Hg3TeSe2 (P4/mmm) by ML-r²SCANh (remark: without LO-TO splitting) → highest optical phonon frequency at Γ 149 cm^-1
Cu(BrO<sub>3</sub>)(OH) (Pnma, #62) by ML-r²SCAN+rVV10 (remark: without LO-TO splitting) → highest optical phonon frequency at Γ 3690 cm^-1
Zn<sub>4</sub>PSe<sub>2</sub>I (I-42m, #121) by ML-r²SCAN (remark: without LO-TO splitting) → highest optical phonon frequency at Γ 347 cm^-1
Li<sub>25</sub>Gd<sub>2</sub>Sc<sub>3</sub>F<sub>40</sub> (Pmmn, #59) by ML-r²SCAN (remark: without LO-TO splitting) → highest optical phonon frequency at Γ 628 cm^-1
ordered K<sub>0.5</sub>Na<sub>1.5</sub>SeO<sub>3</sub> (P-3, #147) by ML-r²SCAN (remark: without LO-TO splitting) → highest optical phonon frequency at Γ 819 cm^-1
AgAuTeS3 (P21/m) by ML-r²SCAN (remark: without LO-TO splitting) → highest optical phonon frequency at Γ 352 cm^-1
FeTaS<sub>5</sub> (P2<sub>1</sub>/m, #11) by ML-r²SCAN+rVV10 (remark: without LO-TO splitting) → highest optical phonon frequency at Γ 497 cm^-1
LiGe<sub>2</sub>Te<sub>3</sub> (C2/m, #12) by ML-r²SCAN+rVV10 (remark: without LO-TO splitting) → highest optical phonon frequency at Γ 284 cm^-1
K<sub>3</sub>Ag<sub>3</sub>As<sub>2</sub> (Fddd, #70) by ML-r²SCAN (remark: without LO-TO splitting) → highest optical phonon frequency at Γ 231 cm^-1
RhGeSbO<sub>6</sub> (P-31c, #163) by ML-r²SCAN (remark: without LO-TO splitting) → highest optical phonon frequency at Γ 735 cm^-1
H<sub>3</sub>V<sub>5</sub>O<sub>14</sub> (P31m, #157) by ML-r²SCAN (remark: without LO-TO splitting) → highest optical phonon frequency at Γ 3449 cm^-1
Y2Se3SO15 (P21/c) by ML-r²SCAN (remark: without LO-TO splitting) → highest optical phonon frequency at Γ 1152 cm^-1
KNa<sub>2</sub>PO<sub>4</sub> (Pna2<sub>1</sub>, #33) by ML-r²SCAN (remark: without LO-TO splitting) → highest optical phonon frequency at Γ 1083 cm^-1
BeTaNF4 (P4/nmm) by ML-r²SCANh (remark: without LO-TO splitting) → highest optical phonon frequency at Γ 1050 cm^-1
SrLaAgTe2Se (Cmcm) by ML-r²SCAN+rVV10 (remark: without LO-TO splitting) → highest optical phonon frequency at Γ 164 cm^-1
H<sub>27</sub>C<sub>10</sub>S<sub>3</sub>N<sub>20</sub> (Cmc2<sub>1</sub>, #36) by ML-r²SCAN+rVV10 (remark: without LO-TO splitting) → highest optical phonon frequency at Γ 3775 cm^-1
Sc3SbTe6 (P-1) by ML-r²SCAN+rVV10 (remark: without LO-TO splitting) → highest optical phonon frequency at Γ 240 cm^-1
Li<sub>4</sub>Se<sub>3</sub>Hg (P-43m, #215) by ML-r²SCANh (remark: without LO-TO splitting) → highest optical phonon frequency at Γ 378 cm^-1
YCo4Ga (P6/mmm) by ML-r²SCAN (remark: without LO-TO splitting) → highest optical phonon frequency at Γ 311 cm^-1
KCoC<sub>4</sub>O<sub>4</sub> (P3, #143) by ML-r²SCAN (remark: without LO-TO splitting) → highest optical phonon frequency at Γ 2060 cm^-1
C<sub>16</sub>H<sub>16</sub>N<sub>2</sub>O<sub>4</sub> (P-1, #2) by ML-r²SCAN+rVV10 (remark: without LO-TO splitting) → highest optical phonon frequency at Γ 3262 cm^-1
AlZn<sub>2</sub>BO<sub>5</sub> (P1, #1) by ML-r²SCAN (remark: without LO-TO splitting) → highest optical phonon frequency at Γ 1164 cm^-1
Gd<sub>7</sub>YGa<sub>8</sub>O<sub>24</sub> (Cm, #8) by ML-r²SCANh (remark: without LO-TO splitting) → highest optical phonon frequency at Γ 696 cm^-1
BaCdTe<sub>2</sub> (R-3m, #166) by ML-r²SCAN+rVV10 (remark: without LO-TO splitting) → highest optical phonon frequency at Γ 140 cm^-1
KNdSc<sub>2</sub>GeS<sub>13</sub> (P-4m2, #115) by ML-r²SCAN+rVV10 (remark: without LO-TO splitting) → highest optical phonon frequency at Γ 515 cm^-1
MgSb2O4 (P42/mbc) by ML-r²SCAN (remark: without LO-TO splitting) → highest optical phonon frequency at Γ 747 cm^-1
C<sub>22</sub>H<sub>18</sub>Ag<sub>4</sub>N<sub>4</sub>O<sub>8</sub> (P-1, #2) by ML-r²SCAN (remark: without LO-TO splitting) → highest optical phonon frequency at Γ 3410 cm^-1
TiO(SO<sub>4</sub>) (Pnma, #62) by ML-HSE06 (remark: without LO-TO splitting) → highest optical phonon frequency at Γ 1300 cm^-1
Ca3Cd21Sn2Te27 (P-31c) by ML-r²SCAN+rVV10 (remark: without LO-TO splitting) → highest optical phonon frequency at Γ 198 cm^-1
Cd5Sn10I10Br5Cl3 (C2/m) by ML-r²SCAN+rVV10 (remark: without LO-TO splitting) → highest optical phonon frequency at Γ 198 cm^-1
CdY<sub>3</sub>(BO<sub>3</sub>)<sub>4</sub> (R32, #155) by ML-r²SCAN (remark: without LO-TO splitting) → highest optical phonon frequency at Γ 1253 cm^-1
ZnSiAs<sub>2</sub> (I-42d, #122) by ML-r²SCAN (remark: without LO-TO splitting) → highest optical phonon frequency at Γ 403 cm^-1